According to ML-r²SCAN, Y3Al (Immm) has a universal anisotropic index of 0.36.
According to ML-r²SCAN, W2Cu3Ga8 (I-43d, #220) has a universal anisotropic index of 0.30.
According to ML-r2SCAN+rVV10, ordered Nb0.5Ta0.5Te (Cm, #8) has a universal anisotropic index of 2.09.
According to ML-r²SCAN, CuCoRhZn (F-43m, #216) has a universal anisotropic index of 5.5.
According to ML-r2SCAN+U, Ca8Fe5Sc3O20 (P1, #1) has a universal anisotropic index of 0.218.
According to ML-r2SCAN+rVV10, Cs2Bi2MnS5 (Pnma, #62) has a universal anisotropic index of 0.37.
According to ML-r²SCAN, AuMnP (Pnma) has a universal anisotropic index of 1.56.
At the ML-r²SCAN level, Ca2Pt3Si (R-3m, #166) shows a universal anisotropic index of 0.86.
According to ML-r²SCAN, Pd5Au5Al2 (C2/m, #12) has a universal anisotropic index of 1.15.
At the ML-r2SCAN+rVV10 level, C10H8Cl2N2Ge (C2/c, #15) shows a universal anisotropic index of 4.8.
According to ML-r²SCAN, Sc2TiPd (P4/mmm, #123) has a universal anisotropic index of 0.52.
At the ML-r2SCAN+U level, SnB2O4 (C2/c, #15) shows a universal anisotropic index of 1.71.
At the ML-r²SCAN level, LaYSi (Pnma) shows a universal anisotropic index of 0.38.
According to ML-r2SCAN+U, Cu(VO)2(PO4)2 (P21/c, #14) has a universal anisotropic index of 1.04.
At the ML-r²SCAN level, MgZr4In5 (P4/mmm, #123) shows a universal anisotropic index of 0.60.
At the ML-r2SCAN+rVV10 level, K3Ag2Cl7 (I4/mmm, #139) shows a universal anisotropic index of 1.13.
At the ML-r2SCAN+rVV10 level, TaHf2Te6 (Cm, #8) shows a universal anisotropic index of 1.87.
According to ML-r²SCAN, Ga7Si3Mo5C2 (P63/mcm, #193) has a universal anisotropic index of 0.080.
At the ML-r2SCAN+U+rVV10 level, Sc3Ti2Mn3O14 (P-1) shows a universal anisotropic index of 0.29.
According to ML-r²SCAN, VW5Cr4 (P4/mmm) has a universal anisotropic index of 0.222.
According to ML-r2SCAN+rVV10, Y4Bi3As (Cmmm, #65) has a universal anisotropic index of 1.01.
According to ML-r²SCAN, Ta3Ti8NbTc2Mo6 (R-3m) has a universal anisotropic index of 0.45.
At the ML-r²SCAN level, TiNiPtPd (I-4m2, #119) shows a universal anisotropic index of 0.68.
At the ML-r²SCAN level, AlNb3O9 (C2/c, #15) shows a universal anisotropic index of 2.20.
At the ML-r²SCAN level, sodium niobate (P213, #198) shows a universal anisotropic index of 0.39.
According to ML-r²SCAN, HfMn2 (P63/mmc, #194) has a universal anisotropic index of 0.036.
At the ML-r²SCAN level, Sc3RuGa2 (P4/mmm, #123) shows a universal anisotropic index of 0.73.
At the ML-r²SCAN level, ordered K0.5Na0.5W2N3 (P-421m, #113) shows a universal anisotropic index of 3.2.
According to ML-r²SCAN, Ca2Rh4ZnSn3 (P-4m2) has a universal anisotropic index of 0.36.
At the ML-r²SCAN level, Rh2Ag5 (C2/m, #12) shows a universal anisotropic index of 1.19.
At the ML-r²SCAN level, Y6Zn2In (Immm, #71) shows a universal anisotropic index of 0.206.
At the ML-r²SCAN level, BaTh31Al3Pd (P63/m, #176) shows a universal anisotropic index of 0.254.